Machine-learning estimates, not calculations

Fm-3m Rb2O(100) on P3121 GaPO4(10-12); surrogate r2SCAN+rVV10; work of separation: 1.04 J/m²
Fm-3m Na2O(110) on Pn-3m SiC2N4(110); surrogate r2SCAN+rVV10; work of separation: 0.69 J/m²
Nb$_{2}$C(100) on top of YB$_{6}$(110); surrogate r2SCAN+rVV10; work of separation: 3.44 J/m²
V(110) on top of cubic GeTe(110); surrogate r2SCAN+rVV10 (remark: this method failed a lab check: work of separation); work of separation: 2.83 J/m²
TaSi$_{2}$(10$\bar{1}$0) on top of Ta$_{5}$B$_{6}$(010); surrogate r2SCAN+rVV10; work of separation: 4.02 J/m²
Ti$_{5}$Te$_{4}$(110) on top of Co$_{2}$MnSn(111); surrogate r2SCAN+rVV10; work of separation: 2.32 J/m²
β-Co(100) on top of Rb$_{2}$TeCl$_{6}$(111); surrogate r2SCAN+rVV10 (remark: this method failed a lab check: work of separation); work of separation: 0.96 J/m²
I4/mmm TiAl3(101) on Pm-3m RuAl(111); surrogate r2SCAN+rVV10; work of separation: 5.81 J/m²